Estimated by a model fitted to DFT

| compound | symmetry | system | method | result |
|---|---|---|---|---|
| c-silicon | - | N interstitial next to a vanadium interstitial | ML-HSE06 | pairing energy (energy cost of separating the pair) for N_i[−1] + vanadium_i[+1] ⇌ (N_i-vanadium_i)[0] 2.29 eV |
| wurtzite GaN | - | first-neighbour pair formed by Ag on the Ga sublattice and the C-on-Ga substitution | surrogate HSE06 | binding energy (positive if they attract) (between neutral defects) 3.73 eV |
| θ-Al2O3 | C2/m | V_O vacancy next to a Na atom at an interstitial site | surrogate HSE06 | binding energy (positive if they attract) (v_O(0) + Na_i(-1) → v_O–Na_i(-1)) 1.34 eV |
| monoclinic ZrO2 | - | interstitial Co beside Ga in place of one Zr atom | ML-predicted HSE06 | binding energy evaluated at the host's own trapped hole's level 0.56 eV |
| monoclinic HfO2 | - | Br_O-Li_i complex | estimated HSE06 | binding energy (positive if they attract) (between neutral defects) 0.84 eV |
| α-quartz SiO2 | - | nearest-neighbor pair of a K_i interstitial and a Sc atom occupying a Si site | estimated HSE06 | binding energy when E_F lies at the valence band's top 0.46 eV |
| 2H-MoS2 | P63/mmc | Se_S-K_i complex | ML-predicted HSE06 | charge-conserving binding energy for Se_S(0) + K_i(+1) → Se_S–K_i(+1) -0.04 eV |
| zinc-blende GaP | - | complex of In replacing a Ga atom and Na substituting for Ga | ML-HSE06 | equilibrium binding energy at the valence band's top 0.1 eV |
| MgO | Fm-3m | single Re atom replacing Mg as a nearest neighbour of Y on the Mg sublattice | estimated HSE06 | reaction energy gain for Re_Mg(+2) + Y_Mg(+1) → Re_Mg–Y_Mg(+3) -0.75 eV |
| zinc-blende CdTe | - | complex of I on the Te sublattice and an extra H atom between lattice sites at nearest-neighbour separation | estimated HSE06 | binding energy (positive if they attract) (I_Te(+1) + H_i(+1) → I_Te–H_i(+2)) -0.21 eV |
| BN | F-43m | substitutional fluorine on the nitrogen sublattice paired with a Ge_B substitution | ML-predicted HSE06 | reaction energy gain for F_N(-1) + Ge_B(-1) → F_N–Ge_B(-2) 4.1 eV |
| diamond (C) | - | complex of Ag at a C site and a Cu atom at an interstitial site | estimated HSE06 | binding energy associated with Ag_C(-1) + Cu_i(+1) → Ag_C–Cu_i(0) 3.4 eV |
| rhombohedral LaAlO3 | - | substitutional Mo on the La site paired with Hf substituting for La at nearest-neighbour distance | estimated HSE06 | binding energy for all-neutral constituents 0.61 eV |
| beta-Ga2O3 | - | nearest-neighbor pair of a Cu interstitial and substitutional Ta on the Ga sublattice | surrogate HSE06 | binding energy (positive if they attract) (Fermi level at mid-gap) -0.51 eV |
| zinc-blende ZnS | - | Mg substituting for Zn in the first coordination shell of the N-on-S substitution | surrogate HSE06 | complex binding energy, Mg_Zn(0) + N_S(-1) → Mg_Zn–N_S(-1) 0.34 eV |
| wurtzite AlN | P63mc | first-neighbour pair formed by Sb occupying one Al site and one Si atom in place of a host Al atom | ML-predicted HSE06 | energy lowering upon pairing, Sb_Al(+2) + Si_Al(+1) → Sb_Al–Si_Al(+3) -1.02 eV |
| fluorite CeO2 | - | Al in place of one Ce atom paired with Ga on the Ce site | ML-estimated HSE06 | binding energy (positive if they attract) (Al_Ce(+1) + Ga_Ce(+1) → Al_Ce–Ga_Ce(+2)) 1.13 eV |
| bulk 2H-WS2 | - | nearest-neighbour configuration of Cl substituting for S and Mg on the W sublattice | ML-predicted HSE06 | binding energy (positive if they attract) (Cl_S(+1) + Mg_W(-2) → Cl_S–Mg_W(-1)) 1.82 eV |
| zinc-blende SiGe | F-43m | Al replacing a Ge atom next to Sb at a Si site, an ordered alloy | ML-estimated HSE06 | pair binding energy for a Fermi level at mid-gap 0.58 eV |
| InGaZnO4 | P2/m | phosphorus on the indium site paired with tungsten at a zinc site, an ordered alloy | estimated HSE06 | fixed-charge binding energy (q = +4) -0.7 eV |
| HfZrO4 | Pc | Na in place of one Hf atom paired with substitutional Ti on the Hf sublattice, an ordered alloy | ML-estimated HSE06 | binding energy when E_F lies at mid-gap 0.36 eV |
| zinc-blende InP | - | nearest-neighbour pair of the Cd_In substitutional defect and Ti occupying one In site | ML-predicted HSE06 | Fermi-level-dependent binding energy at mid-gap 0.34 eV |
| β-Si3N4 | - | Sc_Si-Sc_Si complex | ML-estimated HSE06 | binding energy (positive if they attract) (Sc_Si(0) + Sc_Si(+1) → Sc_Si–Sc_Si(+1)) 0.49 eV |
| zinc-blende AlAs | F-43m | Ga on the As sublattice as a nearest neighbour of a single H interstitial | ML-estimated HSE06 | binding energy (positive if they attract) (Ga_As(0) + H_i(+1) → Ga_As–H_i(+1)) 0.87 eV |